Estimates, from a fitted model

// Al0.08Ga0.92PO4: ML-estimated elastic constant c13 is 29.8 GPa